Rough figures, taken from calculations and perturbed at random.

For Mn in Ni at 750 K, the segregation energy at the deepest site expected from approximate r2SCAN is 0.07 eV.
The table lists the approximate r2SCAN segregation energy at the deepest site for C in hcp Co at 500 K as -0.58 eV.
At the approximate r2SCAN level, the segregation energy at the deepest site for Au alloyed with Ga (T = 650 K) is about -0.2 eV.
The approximate r2SCAN functional places the segregation energy at the deepest site for Cu alloyed with K (T = 500 K) at about -1.7 eV.
The approximate r2SCAN number for the segregation energy at the deepest site of Pt alloyed with Cr (T = 900 K) is about -0.2 eV.
Estimated segregation energy at the deepest site for Rh in an hcp Co matrix (T = 600 K) (approximate r2SCAN): -0.5 eV.
With the approximate r2SCAN functional, the segregation energy at the deepest site for Ag alloyed with Pb (T = 650 K) works out to about -0.77 eV.
Approximate r2SCAN predicts the segregation energy at the deepest site for Al alloyed with In (T = 700 K) to be about -0.9 eV.
Checked the approximate r2SCAN segregation energy at the deepest site for Ag alloyed with Bi (T = 500 K) and got -0.63 eV.
